# Machine-learning estimates (not calculations)

tetragonal Ga6Pd6Pt4Au3 (P4/n, tetragonal)
functional: ML-r2SCAN
ε_2^inter(1.5 eV): 23.8

orthorhombic Dy5Ta2O12 (Pmn21, orthorhombic)
functional: ML-r²SCAN+U
B/G: 2.16

BaCaYCuTeSe3 (Cmc21)
functional: ML-r2SCAN
band gap E_g neglecting spin-orbit coupling (r2SCAN): 0.99 eV

Cu(001)/N-ended Ti3AlN(001) (antiperovskite structure)
functional: ML-r²SCAN+rVV10
interfacial separation: 1.90 angstrom

Zr5TiGa3 (P63/mcm)
functional: ML-r2SCAN
single-crystal elastic constant C33: 201 GPa

orthorhombic Y2FeNiGa4 (Amm2, orthorhombic)
functional: ML-r2SCAN
maximum Drude plasma frequency: 3.18 eV

tetragonal ZnMnTe2 (P-4m2, tetragonal), at T = 300 K
functional: ML-r²SCAN+rVV10
median phonon group velocity (heat-carrying modes): 1.77 km/s

orthorhombic VRh (Pmma, orthorhombic), neutral Va_V, in the vanadium-rich limit
functional: ML-r2SCAN
net moment change: 1.86 μ_B